Learned estimates of DFT results.

ML-r2SCANh run on BeGeNa₂Se₄ [I4̄] finished: static dielectric constant = 9
ML-r2SCAN+U and HSE06 run on Sr4Fe3O10 [P63cm] finished: static dielectric constant = 25
ML-DFT-r2SCAN run on Ni₂GeO₄ (nickel germanate) [I4/mmm] finished: static dielectric constant = 11
ML-DFT-r2SCAN run on Fr3O(NO2) [I4cm] finished: static dielectric constant = 13
ML-r2SCANh run on B₄BaHN₅ [I4₁/acd] finished: static dielectric constant = 8
ML-DFT-HSE06 run on K2IrO4 [C2/m] finished: static dielectric constant = 9
ML-DFT-HSE06 run on ScHg2AlS4 [P-1] finished: static dielectric constant = 15
ML-DFT-r2SCAN run on Cl₉CsZr₂ [P2/c] finished: static dielectric constant = 6.5
ML-r2SCAN+rVV10 run on BeK₂Na₂P₂ [R3̄m] finished: static dielectric constant = 8
ML-DFT-r2SCAN run on ZrCl₄ (zirconium(IV) chloride) [P4₂/m] finished: static dielectric constant = 7
ML-r2SCAN+U+rVV10 and HSE06 run on TiOBr [Pmmn] finished: static dielectric constant = 11
ML-r2SCANh run on YPaS4 [R-3m] finished: static dielectric constant = 22
ML-r2SCAN and r2SCAN+rVV10 run on KLaS₂ (potassium lanthanum sulfide) [R3̄m] finished: static dielectric constant = 12
ML-DFT-r2SCAN run on Ba₂O₈Sn₃ [C2/m] finished: static dielectric constant = 10
ML-r2SCAN and r2SCAN+rVV10 run on CuS₈Sc₄Y [R3m] finished: static dielectric constant = 15
ML-DFT-r2SCAN run on olivine-type calcium orthogermanate finished: static dielectric constant = 8
ML-r2SCAN and r2SCAN+rVV10 run on Al2TeS2 [I41md] finished: static dielectric constant = 7
ML-r2SCAN+U, with HSE06's ε∞ run on Bi₂CoGaO₆ [P1] finished: static dielectric constant = 40
ML-r2SCAN+U and HSE06 run on CoSe2TeO8 [P-1] finished: static dielectric constant = 11
ML-DFT-r2SCAN run on Ba₄OCl₆ (barium oxychloride) [P4₂/nmc] finished: static dielectric constant = 8
ML-DFT-r2SCAN run on As₂CaLa₂N₆ [C2/c] finished: static dielectric constant = 22
ML-r2SCAN and r2SCAN+rVV10 run on antifluorite potassium telluride finished: static dielectric constant = 5.3
ML-HSEsol run on HoSbTe₃ [R3̄m] finished: static dielectric constant = 39
ML-DFT-r2SCAN run on LiTcF₆·H₂O [Imma] finished: static dielectric constant = 5.8
ML-r2SCANh run on AcLaSe3 [P21/c] finished: static dielectric constant = 19
ML-r2SCAN+U and HSE06 run on F₁₀Ni₃Rb₄ [Cmce] finished: static dielectric constant = 6.1
ML-DFT-r2SCAN run on Be₂N₄SnTi [P2/m] finished: static dielectric constant = 91
ML-DFT-r2SCAN run on HgO₈Tl₃W₂ [P6₃mc] finished: static dielectric constant = 20
ML-DFT-r2SCAN run on Ag₂MgSe₄Si [I4̄] finished: static dielectric constant = 9
ML-DFT-r2SCAN run on AcThPaO6 [Imm2] finished: static dielectric constant = 24
ML-r2SCANh run on BeO (beryllia) [I4/m] finished: static dielectric constant = 6.0
ML-DFT-r2SCAN run on As₄Au₃Tm₃ [I4̄3d] finished: static dielectric constant = 34